These calculated values have been blurred a little, so none is exact.

In the case of indium tantalate (110) contacted by dinickel germanide (001) (remark: this method failed a lab check: a barrier's change between two metals on one substrate), the hole barrier from approximate r2SCAN+rVV10 with HSE06 band edges is about 3.35 eV.
Next is the Ge/Si(001) heterojunction with Br incorporated interstitially at the interface (1.69×10¹⁴ atoms/cm²), where approximate r²SCAN puts the energy relative to the main interface site (as an interstitial, in the interface) at about 0.0 eV.
Result for a Sn-for-Si substitution next to the F interstitial (Sn(Si)–F(i)) in alpha-quartz silicon dioxide (P3221, #154) (remark: Sn_Si–F_i can rearrange into a lower defect; F_i can rearrange into a lower defect), approximate PBE0 level, binding energy (positive if they attract) (Sn_Si(0) + F_i(0) → Sn_Si–F_i(0)): 0.53 eV.
The work of separation that approximate r2SCAN+rVV10 assigns to P6222 NbGe2(0001) on P42/ncm AuBr(001) (remark: this method failed a lab check: work of separation) is about 0.51 J/m².
For vacancy-mediated Y diffusion on the Al sublattice in monoclinic aluminum oxide (Al2O3) (C2/m, #12, θ-phase, charge state -3), the approximate HSE06 migration barrier (along [0 1 0]) is about 3.0 eV.
